Estimates, from a fitted model

Columns: ML-estimated C_44 [GPa]; ML-estimated formation enthalpy [eV atom⁻¹]; ML-estimated bulk modulus B [gigapascals]; ML-estimated modulus of rigidity [gigapascals]; ML-estimated thermal conductivity [W/(m K)]
In2Ag3BiSe6 = 16.4, -0.38, 54, 17.8, 0.371
CeNi2B2Te = 63, -0.65, 120, 61, 9.2
cobalt dihydride = 69, 0.03, 140, 67, 24.9
Sr4Al3H17 = 23.0, -0.40, 44, 32.1, 3.69
Ba3MgV2O9 = 47.6, -3.07, 90, 50, 2.42
Ni3.04W0.176Ta0.704Nb0.08 = 114, -0.28, 230, 102, 26.7
Na0.85Li0.15F = 29.3, -3.01, 49, 30.8, 7.1
HfPbO4 = 54, -2.37, 180, 63, 6.3
PbMg0.59Nb0.41O3 = 69, -2.16, 110, 59, 1.52
Mo3Sb4.5Te2.5 = 71, -0.19, 100, 59, 3.42
GaPSe4 (P3_121, #152) = 23.9, -0.42, 26, 14.4, 1.79
BaCdI2Br2 = 8.6, -1.59, 20, 9.4, 0.384
La0.75Nd0.25 (P63/mmc) = 16.3, -0.06, 29, 15.2, 9.9
Sr2RuS4 = 23.8, -1.48, 64, 24.4, 1.28
CoAg = 63, 0.25, 130, 43.0, 49.9
YHgI5 = 5.7, -1.03, 13, 6.4, 0.427
GePd4 = 60, -0.38, 170, 46.6, 27.2
Ni3Se2F2 = 29.1, -1.08, 78, 32.7, 4.73
CaV11 = 37.0, 0.03, 130, 43.7, 13.6
CoI3 = 7.1, -0.26, 14, 8.1, 1.08
MgCu = 51, -0.10, 69, 31.8, 195
CsRb2Cl3 = 5.0, -2.26, 17, 7.9, 1.05
Nb0.8977Cr0.0183B2 = 237, -0.73, 290, 222, 80
ordered Cs0.5Rb0.5Cl = 5.6, -2.27, 17, 8.5, 0.92